Na<sub>6</sub>PuSi<sub>2</sub>Cl<sub>4</sub>O<sub>8</sub> (space group Pbcm) | ML-r²SCAN | electron effective mass 21 m_e